Machine-learning estimates, not calculations

Crystal, Space group, Case, Method, Result
monoclinic HfO2, -, B_Hf-P_O complex, surrogate HSE06, binding energy (positive if they attract) (between neutral defects) 4.22 eV
wurtzite GaN, P63mc, Mn on Ga's site next to Mn on Ga's site, surrogate HSE06, binding energy of the complex formed via Mn_Ga(-1) + Mn_Ga(0) → Mn_Ga–Mn_Ga(-1) 0.46 eV
beta-Ga2O3, C2/m, complex of W occupying one Ga site and substitutional Zr on the Ga site at nearest-neighbour separation, ML-HSE06, stabilization energy of the pair in W_Ga(0) + Zr_Ga(+1) → W_Ga–Zr_Ga(+1) 0.08 eV
hexagonal BN, -, Be replacing a B atom paired with Cu in place of one B atom, surrogate HSE06, "complex binding energy, Be_B(-1) + Cu_B(-1) → Be_B–Cu_B(-2) -0.47 eV"
"SiGe, ordered as zinc blende (the real alloy is random)", -, K on Ge's site next to interstitial F, ML-predicted HSE06, binding energy (positive if they attract) (Fermi level at mid-gap) 1.27 eV
α-quartz SiO2, -, nearest-neighbour configuration of Si at a site normally held by O and an extra Cu atom between lattice sites, ML-estimated HSE06, E_B (neutral) 4.32 eV
rutile SnO2, P42/mnm, Si on Sn's site next to Y on Sn's site, ML-estimated HSE06, fixed-charge binding energy (q = -1) 0.36 eV
fluorite CaF2, -, titanium atom occupying a calcium site paired with interstitial copper, ML-estimated HSE06, fixed-charge binding energy for Ti_Ca(+2) + Cu_i(+2) → Ti_Ca–Cu_i(+4) -0.94 eV
wurtzite AlN, -, K interstitial immediately neighbouring the Cl-on-N substitution, estimated HSE06, pair binding energy at total charge 0 0.94 eV
θ-Al2O3, -, Nb_Al-P_Al pair, ML-HSE06, reaction energy gain for Nb_Al(+1) + P_Al(+2) → Nb_Al–P_Al(+3) -0.66 eV
baddeleyite (ZrO2), -, "extra, interstitial F atom paired with interstitial N", ML-estimated HSE06, binding energy when E_F lies at mid-gap 0.83 eV
zinc-blende GaAs, -, P at an As site next to W substituting for Ga, surrogate HSE06, "energy lowering upon pairing, P_As(0) + W_Ga(+2) → P_As–W_Ga(+2) 0.01 eV"